compound, method, remark, Young's modulus of elasticity [GPa]
"amorphous Y–Ba–O–N (25.1 at.% Y, 23.2 at.% Ba, 33.6 at.% O and 18.1 at.% N)", ML-r2SCAN+rVV10, a learned potential made the glass, 55
amorphous Fe50Si50 oxynitride with 55% N, ML-r2SCAN+rVV10, a learned potential made the glass, 139
amorphous Bi52W18H21N9 at 2.152 g/cm³, ML-r2SCAN+rVV10, a learned potential made the glass, 50.4
"amorphous Si–Hf–O–N (33.3 at.% Si, 1.8 at.% Hf, 54.5 at.% O and 10.4 at.% N)", ML-r2SCAN+rVV10, a learned potential made the glass, 92
"amorphous Zn–Si–B–O (16.3 at.% Zn, 13 at.% Si, 11.4 at.% B and 59.3 at.% O)", ML-r2SCAN+rVV10, a learned potential made the glass, 62
amorphous Si63Al31Na6 oxide, ML-r2SCAN+rVV10, a learned potential made the glass, 74
"amorphous W–Si–Hf–Y–O (14.8 at.% W, 5.2 at.% Si, 4.7 at.% Hf, 4.4 at.% Y and 70.9 at.% O)", ML-r2SCAN+rVV10, a learned potential made the glass, 50.9
"amorphous Al–Hf–Si–O–N (21.3 at.% Al, 15.7 at.% Hf, 6.5 at.% Si, 17 at.% O and 39.6 at.% N)", ML-r2SCAN+rVV10, a learned potential made the glass, 186
"amorphous B–Ti–Na–O (33.8 at.% B, 4.4 at.% Ti, 1.6 at.% Na and 60.2 at.% O)", ML-r2SCAN+rVV10, a learned potential made the glass, 37.8
FeNbP glass (atomic ratio Fe:Nb:P = 64:19:17), ML-r2SCAN meta-GGA, a learned potential made the glass; the modulus is about 15% above a fully relaxed glass's, 150
"amorphous Sc–B–O (30 at.% Sc, 10 at.% B and 60 at.% O)", ML-r2SCAN+rVV10, a learned potential made the glass, 120
amorphous La89Ga11 oxide, ML-r2SCAN+rVV10, a learned potential made the glass, 78
"amorphous Si–La–Al–Ge–O (18.7 at.% Si, 7.1 at.% La, 4.9 at.% Al, 4.6 at.% Ge and 64.7 at.% O)", ML-r2SCAN+rVV10, a learned potential made the glass, 71
amorphous Ag27Se73, ML-r2SCAN+rVV10, a learned potential made the glass, 26.4
amorphous Ti90N10 at 2.246 g/cm³, ML-r2SCAN+rVV10, a learned potential made the glass, 115
amorphous Zn62Si23W11Sn4 oxide, ML-r2SCAN+rVV10, a learned potential made the glass, 78
"amorphous Si–Sr–O–N (35.7 at.% Si, 3.1 at.% Sr, 34.9 at.% O and 26.3 at.% N)", ML-r2SCAN+rVV10, a learned potential made the glass, 129
amorphous ZrTe (atomic ratio Zr:Te = 34:66), ML-r2SCAN+rVV10, a learned potential made the glass, 34.9
amorphous Co50B29Fe14Ga7, ML-r2SCAN meta-GGA, a learned potential made the glass; the modulus is about 15% above a fully relaxed glass's, 189
amorphous InGeTe (atomic ratio In:Ge:Te = 18:6:76), ML-r2SCAN+rVV10, a learned potential made the glass, 22.2
"amorphous Hf–Ta–Si–O (12.7 at.% Hf, 9.5 at.% Ta, 9.5 at.% Si and 68.3 at.% O)", ML-r2SCAN+rVV10, a learned potential made the glass, 94
amorphous Zr79Nb12B9, ML-r2SCAN meta-GGA, a learned potential made the glass; the modulus is about 15% above a fully relaxed glass's, 72
WCo glass (atomic ratio W:Co = 63:37), ML-r2SCAN meta-GGA, a learned potential made the glass; the modulus is about 15% above a fully relaxed glass's, 209
amorphous Ti62Y38, ML-r2SCAN meta-GGA, a learned potential made the glass; the modulus is about 15% above a fully relaxed glass's, 53